Si2SSe3 (Cm) by ML-r²SCAN and r²SCAN+rVV10 => εs 5.54
orthorhombic Bi2O5Si (Cmc2_1, no. 36) by ML-r2SCAN => heat of formation -1.98 eV atom⁻¹
SbSeZr (C2/m, no. 12) by ML-r²SCAN+rVV10 => bulk modulus 80 GPa
RbO (011) with a TiNiSn (110) overlayer by ML-r²SCAN+rVV10 with HSE06 band edges => valence band offset (TiNiSn relative to RbO) 0.57 eV
CaGa3LaS7(20-1) (P2_1, no. 4) by ML-r²SCAN+rVV10 => ionization potential (IP) 5.76 eV
EuO7Si2Y (C2, no. 5) by ML-r2SCAN => shear modulus 54 GPa
Ga3Sb2P (Cc), temperature: 300 by ML-r²SCAN+rVV10 => isotopically pure average lattice thermal conductivity at 300 K (r2SCAN, BTE) 22.1 W/(m K)
Ga4BN5 (P-43m), interstitial Ga by ML-r²SCAN with HSE06 band edges (remark: further charges may be stable) => trap level Et − Ev (+/0) 3.44 eV
I41md TaAs(001) on Pnma Pt2Ge3(100) by ML-r²SCAN+rVV10 (remark: this method failed a lab check) => W_sep 4.03 J m⁻²
Ni2O8SSe (Pbcn, no. 60) by ML-r²SCANh => ε∞ 3.25
Se dissolved in Au at 600 K by ML-r2SCAN => Gibbs free energy of grain boundary segregation -0.47 eV
Se2Sr3Te (Immm, no. 71), Se self-interstitial by ML-r²SCAN+rVV10 with HSE06 band edges (remark: further charges may be stable) => trap level Et − Ev (+/0) 0.12 eV